Surrogate-model predictions

- film of Ti₂GaN(10-11) on AlGaN₂(010) [wurtzite (10-10)]: surrogate r2SCAN+rVV10 (remark: this method failed a lab check: work of separation) work of separation 2.23 J/m2
- film of YScO₃(100) on ThNiSn(110): surrogate r2SCAN+rVV10 work of separation 1.38 J/m2
- P63/mmc Re(0001) on Pnma ScAlO3(100): surrogate r2SCAN+rVV10 (remark: this method failed a lab check: work of separation) work of separation 1.73 J/m2
- film of PrCd(111) on Na₂S(111): surrogate r2SCAN+rVV10 (remark: this method failed a lab check: work of separation) work of separation 0.72 J/m2
- film of TaNi₂(001) on TaSb₂(20-1): surrogate r2SCAN+rVV10 work of separation 2.9 J/m2
- ZrO₂(111) (baddeleyite structure) covered by Al(111): surrogate r2SCAN+rVV10 (remark: this method failed a lab check: a work of adhesion's change between two substrates) work of separation 1.15 J/m2
- film of SrHg(110) on BaH₂(100): surrogate r2SCAN+rVV10 (remark: this method failed a lab check: work of separation) work of separation 0.74 J/m2
- film of Na(110) on CoSn₂(101): surrogate r2SCAN+rVV10 work of separation 1.03 J/m2
- film of CaTi₂O₄(001) on YH₂(110): surrogate r2SCAN+rVV10 work of separation 1.6 J/m2
- film of Pt₂Si₃(0001) on B₆P(0001): surrogate r2SCAN+rVV10 (remark: this method failed a lab check: work of separation) work of separation 3.18 J/m2
- Cmcm Fe3Al2Si4(021) on I4/mmm In(110): surrogate r2SCAN+rVV10 work of separation 1.79 J/m2
- P63/mmc Ru(10-10) on I41/amd NbBO4(110): surrogate r2SCAN+rVV10 (remark: this method failed a lab check: work of separation) work of separation 2.03 J/m2